Estimates, from a fitted model

For each compound: ML-estimated band gap [electron volts]; ML-estimated tensile modulus [gigapascals]; ML-estimated bulk modulus B [GPa]; ML-estimated volume per atom [Å³]
Ca1.9Mg0.1NiOsO6 | 0.32 160 165 11.13
CoSrSeO | 1.49 76 60 19.48
Li0.02Na0.98ClO4 | 7.76 27 21.7 13.47
Pb0.9Hg0.1Te | 0.27 58 41.4 33.0
Fe0.194Tm0.776S2 | 1.35 90 75 20.3
Li9S2.55O0.45N | 3.33 90 49.1 12.18
PdNa2O2 | 1.69 80 72 13.22
NaNi0.01Co1.99As3O10 | 3.18 100 78 12.39
CsBi(SO4)2 | 4.07 46 30.3 15.70
Sr2GeS4 | 3.11 48 39.0 25.3
Al0.98B0.02Bi24O41 | 3.06 75 66 16.05
Sn0.09Na2.91PO4 | 5.49 66 53 12.60
Ga0.8In0.2P | 2.24 120 82 21.3
BiYSbBrO4 | 2.19 90 73 16.95
Sb2Fe3S8 (Pbam, No. 55) | 0.74 55 33.8 20.4
TlLuTe8As6Se3 | 0.68 48 37.3 27.8
CrS3Sn | 0.86 63 46.2 20.1
Sc0.1Y2.9ONSe2 | 2.41 110 85 20.4
La5As1.94Sb0.06S9Cl3 | 2.85 58 47.6 24.9
Cs2Ge2Se5 (C2/c, No. 15) | 2.11 18 12.7 34.1
Li0.12Na2.88WClO4 | 4.98 46 36.6 16.67
Li3RbS2 | 4.19 51 30.9 19.88
Cu2CdGeS2.23Se1.77 | 1.71 68 70 21.2
Nd0.26Y1.74S3 | 2.44 90 77 23.0